# Surrogate-model predictions (not simulated directly)

compound; space group; theory; compression modulus [GPa]
ZnAl4Te3PSe; Pnma; ML-r2SCAN; 31.6
Ba2LaGaTe5; Cmc21; ML-r2SCAN+rVV10; 31.3
Sc3Ga3Al; Cmcm; ML-r2SCAN; 87
CoSn(SO4)2; P-1; ML-r2SCAN+U; 53